Y<sub>3</sub>Si<sub>5</sub>/6H-SiC(0001) by ML-DFT-r2SCAN → interfacial energy 1.66 J m-2
LaZn/GaAs(001) by ML-DFT-r2SCAN → interfacial energy -1.90 J m-2
ZrNi/ZnTe(001) by ML-DFT-r2SCAN → interfacial energy 0.29 J m-2
ScIr/CdSe(10-10) by ML-DFT-r2SCAN → interfacial energy 0.00 J m-2
ZrMo<sub>2</sub>/Si(001) by ML-DFT-r2SCAN → interfacial energy -0.12 J m-2
NiGa/ZnS(001) by ML-DFT-r2SCAN → interfacial energy 1.04 J m-2
Au<sub>2</sub>Pb/In<sub>2</sub>AsP(001) by ML-DFT-r2SCAN → interfacial energy 0.39 J m-2
Gd/ZnTe(110) by ML-DFT-r2SCAN → interfacial energy -2.42 J m-2
AuAl<sub>2</sub>/Si(111) by ML-DFT-r2SCAN → interfacial energy 0.89 J m-2
Hf<sub>5</sub>Sn<sub>3</sub>/InGaAs<sub>2</sub>(001) by ML-DFT-r2SCAN → interfacial energy -0.15 J m-2
Ti<sub>2</sub>In<sub>5</sub>/GaN(0001) by ML-DFT-r2SCAN → interfacial energy 0.69 J m-2
ScIr/diamond(001) by ML-DFT-r2SCAN → interfacial energy 3.45 J m-2
IrSi/CdSe(000-1) by ML-DFT-r2SCAN → interfacial energy 1.51 J m-2
NbB/ZnTe(001) by ML-DFT-r2SCAN → interfacial energy 1.70 J m-2
W/AlN(0001) by ML-DFT-r2SCAN → interfacial energy 3.39 J m-2
ZrSi/ZnTe(110) by ML-DFT-r2SCAN → interfacial energy 0.74 J m-2
VPd<sub>3</sub>/SiGe(110) by ML-DFT-r2SCAN → interfacial energy -0.54 J m-2
Nb<sub>3</sub>Pt/AlN(0001) by ML-DFT-r2SCAN → interfacial energy 2.30 J m-2
Hf<sub>5</sub>Ga<sub>3</sub>/Si(110), with interfacial S by ML-DFT-r2SCAN → interfacial energy -0.22 J m-2
PtTe2 on 3C-SiC(001) by ML-DFT-r2SCAN → interfacial energy 1.45 J m-2
Ti2N on AlGaSb2(001) by ML-DFT-r2SCAN → interfacial energy 1.04 J m-2
Hf<sub>5</sub>Si<sub>3</sub>/Si(111), with interfacial Ga by ML-DFT-r2SCAN → interfacial energy 0.94 J m-2
TiSe/diamond(111) by ML-DFT-r2SCAN → interfacial energy 3.21 J m-2
YC<sub>2</sub>/ZnSe(110) by ML-DFT-r2SCAN → interfacial energy -0.81 J m-2